Surrogate-model predictions

When rhombohedral MoS₂(0001)/rhombohedral KHoS₂(0001) is calculated with ML-predicted r2SCAN+rVV10, the interfacial work of separation is 0.24 J m⁻².
When NaCl-type InTe(100)/trigonal Ti₆O(101̄0) is calculated with ML-predicted r2SCAN+rVV10, the interfacial work of separation is 2.33 J m⁻².
We ran ML-predicted r2SCAN+rVV10 on Fm-3m ScAs(100) on Fm-3m LiBr(100) (remark: this method failed a lab check: work of separation) and found that its interfacial work of separation is 0.8 J m⁻².
We ran ML-predicted r2SCAN+rVV10 on hexagonal Zr(101̄1)/orthorhombic CuSe₂(101) and found that its interfacial work of separation is 4.46 J m⁻².
We ran ML-predicted r2SCAN+rVV10 on cubic Laves phase NdMg₂(111)/cubic LuRh₂(111) and found that its interfacial work of separation is 3.46 J m⁻².
When CoAl(110) on Si₃N₄(101̄0) (α-silicon nitride structure) is calculated with ML-predicted r2SCAN+rVV10 (remark: this method failed its lab check), the interfacial work of separation is 2.56 J m⁻².
When tetragonal MoO₂(101)/tetragonal Mo₂B(101) is calculated with ML-predicted r2SCAN+rVV10, the interfacial work of separation is 3.45 J m⁻².
We ran ML-predicted r2SCAN+rVV10 on hexagonal MnAs(101̄1)/tetragonal TiAlN₂(001) [rock salt (100)] and found that its interfacial work of separation is 1.8 J m⁻².